Estimated by a model fitted to DFT

4H-SiC, Ga-for-Si substitution next to a Pd-for-Si substitution by ML-predicted HSE06 hybrid DFT (remark: shallow levels aren't counted) → (1−/2−) level relative to the valence band maximum 1.6 eV
α-Al2O3 (R-3c), B-for-Al substitution next to the O vacancy by estimated HSE06 hybrid DFT → E_bind for B(Al) (q = +1) + V(O) (q = +2) -> (B(Al)–V(O)) (q = +3) (energy released on pairing) 0.77 eV
tetragonal ZrO2 (P4_2/nmc), Se(i) diffusion, q = +2 by estimated HSE06 hybrid DFT → migration barrier 1.56 eV
Si (Fd-3m), Hf migration by the vacancy mechanism, diamond-cubic, on Si's site, paired with a vacancy of Si, charge +1 by ML-estimated r2SCAN meta-GGA → migration barrier 2.27 eV
monoclinic HfO2 (P2_1/c), diffusion of O-site Te via O vacancies, q = +2 by ML-HSE06 hybrid DFT → migration barrier 3.09 eV
wurtzite AlN, Ga-for-Al substitution next to interstitial Cr by ML-predicted HSE06 hybrid DFT → E_bind for Ga(Al) (q = 0) + Cr(i) (q = +2) -> (Ga(Al)–Cr(i)) (q = +2) (energy released on pairing) 0.08 eV
β-Ga2O3 (C2/m), diffusion of O-site N via O vacancies, q = +3 by ML-estimated HSE06 hybrid DFT → migration barrier 2.08 eV
wurtzite GaN, Re-for-Ga substitution next to a Si-for-Ga substitution by estimated HSE06 hybrid DFT → E_bind for Re(Ga) (q = -1) + Si(Ga) (q = +1) -> (Re(Ga)–Si(Ga)) (q = 0) (energy released on pairing) 0.54 eV
zinc-blende SiGe, interstitial Be next to interstitial H, compositionally ordered alloy by surrogate HSE06 hybrid DFT → E_bind for neutral pair from neutral constituents (energy released on pairing) 1.18 eV
beta-Si3N4 (P63/m), Ge on Si's site next to Sn on Si's site by estimated HSE06 hybrid DFT → E_bind for Ge(Si) (q = 0) + Sn(Si) (q = -2) -> (Ge(Si)–Sn(Si)) (q = -2) (energy released on pairing) 0.07 eV